crystal	method	remark	hole barrier [eV]
BaAg5(11-21) [P6/mmm] contact on KLaO2(10-14) [R-3m]	ML-r2SCAN+rVV10 with HSE06 band edges	this method failed a lab check	3.1
Pd3Sn(110) [Pm-3m] contact on SrTe(100) [Fm-3m]	ML-r2SCAN+rVV10 with HSE06 band edges	this method failed a lab check	1.2
P21/m MoTe2(001) on Pmn21 Ag3PO4(010)	ML-r2SCAN+rVV10 with HSE06 band edges	this method failed a lab check	1.2
TbHg(110) [Pm-3m] contact on YSF(10-10) [P6_3/mmc]	ML-r2SCAN+rVV10 with HSE06 band edges	this method failed a lab check; 4f levels left out	3.4
P6/mmm TaB2(0001) on Pnma SnS(100)	ML-r2SCAN+rVV10 with HSE06 band edges	this method failed a lab check	0.9
Mo3Ga(100) [Pm-3n] contact on ScN(100) [Fm-3m]	ML-r2SCAN+rVV10 with HSE06 band edges	this method failed a lab check	1.0
WTe2(001) [Pmn2_1] contact on CdAs2(100) [I4_122]	ML-r2SCAN+rVV10 with HSE06 band edges	this method failed a lab check	0.2
Ti5Si3(10-10) [P6_3/mcm] contact on BaO(100) [Fm-3m]	ML-r2SCAN+rVV10 with HSE06 band edges	this method failed a lab check	3.3